monoclinic CrBiO5 (C2/c) was studied in ML-r2SCAN+U and HSE06, where its strongest infrared line's intensity equals 2284 km/mol.
Within ML-r2SCAN+rVV10, InGeS (R-3m) is found to have a predicted least direct gap slope with log volume of -1.9 eV.